# Machine-learning estimates for known or invented materials (not calculations)

With ML-r2SCAN+rVV10 with HSE06 band edges, we obtain for Ta(110) bonded to ZnO(11−20) (wurtzite type) a barrier height ΦBn of -0.26 eV.